Estimates, from a fitted model

# ML-estimated formation enthalpy [eV atom⁻¹]; ML-estimated Debye temperature [K]
SnRh3 [P63/mmc] -0.34, 309
Mo3N4 [Pm-3m] -0.43, 624
LaSeI -2.06, 173
HfAu2 -0.60, 214
Ba3Al2O6 -3.30, 351
Pb3O8 -0.64, 265
Ho2Mg3P4 -1.20, 373
Sc5CuN9 -1.24, 619